ML estimates for materials that may not exist.

SrPtZn4 (space group P-6m2); ML-DFT-r2SCAN; reflectance (650 nm) 72.2 %